# A fitted model's guesses for materials that may not exist (not calculations)

We ran ML-r2SCAN meta-GGA on orthorhombic La2Mn5Nb3P4Ta3 (Fmmm, No. 69) and found that its imaginary part of the interband dielectric function at 0.75 eV is 45.
We ran ML-r2SCAN meta-GGA on Ca2V2Te2O11 (P21/c) and found that its Fröhlich α (holes) is 7.
When K2NiF4-type CoLaO4Sr (I4mm, No. 107) is calculated with ML-r2SCAN+U, the volume dependence of the magnetic moment, ∂ln m/∂ln V is 0.5.
When W(110) on SrVO3(110) (cubic perovskite structure) is calculated with ML-r2SCAN+rVV10 (remark: this method failed a lab check), the wetting angle θ is 115 degrees.